ML-r²SCAN+rVV10 predicts that Sc2KCl7 (P2_1/m) has a mean electron effective mass of 4.8 m_e. ML-r²SCAN+rVV10 gives ordered GeTe0.75Se0.25 (P2/c) a mean electron effective mass of 0.162 m_e. ML-r²SCAN+U+rVV10 gives MnAg2I4 (I-42m) a mean electron effective mass of 0.33 m_e. ML-r²SCAN+rVV10 gives Ge4Se7F2 (C222_1) a mean electron effective mass of 0.50 m_e. ML-r2SCAN gives BiMgTaO5 (P4/mmm) a mean electron effective mass of 0.45 m_e. ML-r2SCAN predicts that GaMgNd3S7 (P6_3) has a mean electron effective mass of 1.09 m_e. ML-r2SCAN gives Sn2As2O7 (Fd-3m) a mean electron effective mass of 0.66 m_e. ML-r²SCAN+rVV10 predicts that C8H10BaN2O7 (C2/c) has a mean electron effective mass of 6.4 m_e. ML-r²SCAN+rVV10 gives TlRbSe2 (I4/mcm) a mean electron effective mass of 0.34 m_e. ML-r²SCAN+rVV10 gives HgMgSeS (R3m) a mean electron effective mass of 0.116 m_e. ML-r2SCAN predicts that Gd2RbCsO4 (P-6m2) has a mean electron effective mass of 0.63 m_e. ML-r²SCAN+rVV10 gives Ba6Te5S (C2/m) a mean electron effective mass of 0.39 m_e. ML-r2SCAN predicts that ZnBaOS (P3m1) has a mean electron effective mass of 0.28 m_e. ML-HSE06 gives CrSb2O4 (P42/mbc) a mean electron effective mass of 0.76 m_e. ML-r²SCAN+U gives Mo4FeAl5O15 (P1) a mean electron effective mass of 29 m_e. ML-r2SCAN predicts that ZnSrO2 (R-3m) has a mean electron effective mass of 0.47 m_e. ML-r2SCAN predicts that CaOs2O6 (P42/mnm) has a mean electron effective mass of 1.35 m_e. ML-r²SCAN+rVV10 predicts that Ti4V4Re2O25 (P-1) has a mean electron effective mass of 1.60 m_e. ML-r²SCAN+rVV10 gives C3H3CsCl2O3S (P2_1/c) a mean electron effective mass of 5.0 m_e. ML-r2SCAN gives Sc2La4SbS3N3 (P2_1/c) a mean electron effective mass of 0.75 m_e. ML-r²SCAN+rVV10 gives Sc2S2IBr (Pmm2) a mean electron effective mass of 1.49 m_e. ML-r2SCAN predicts that ReBa3O5Cl2 (Cmcm) has a mean electron effective mass of 6.8 m_e. ML-r2SCAN predicts that BePH (C2) has a mean electron effective mass of 0.47 m_e. ML-r2SCAN predicts that Al2Mo3N6 (P6322) has a mean electron effective mass of 0.78 m_e.